Surrogate-model predictions for materials that may not exist:

Q: What does ML-r2SCAN with HSE06's shift give for amorphous Al-Ti-La-O (cation ratio Al:Ti:La = 55:24:21) (remark: a learned potential made the glass; this method failed a lab check)?
A: The estimated optical band gap E$_{g}$ from the Tauc plot is 4.56 eV.

Q: What does ML-r2SCAN with HSE06's shift give for amorphous Al-Zr-Hf-La-O (cation ratio Al:Zr:Hf:La = 62:24:9:5) (remark: a learned potential made the glass; this method failed a lab check)?
A: The estimated optical band gap E$_{g}$ from the Tauc plot is 5.60 eV.

Task: estimate the ML-r2SCAN with HSE06's shift result for amorphous strontium-tellurium (17 at.% Sr and 83 at.% Te) (remark: a learned potential made the glass; this method failed a lab check).
Answer: estimated optical band gap E$_{g}$ from the Tauc plot 0.84 eV

Task: estimate the ML-r2SCAN with HSE06's shift result for amorphous Si61Sn39 oxynitride with 32% N (remark: a learned potential made the glass; this method failed a lab check).
Answer: estimated optical band gap E$_{g}$ from the Tauc plot 3.41 eV